Machine-learning estimates, not calculations

## Pnma PtGe(101) on F-43m CdTe(110)
ML-r²SCAN+rVV10 results
remark: this method failed a lab check: work of separation
ideal work of separation: 1.1 J/m^2

## LaSe(100) deposited on BaSnO3(100)
ML-r²SCAN+rVV10 results
remark: this method failed a lab check: work of separation
ideal work of separation: 3.6 J/m^2